compound	symmetry	method	estimated energy gap [eV]
calcium scandium oxide	Pnma, orthorhombic	ML-r²SCAN+rVV10	3.96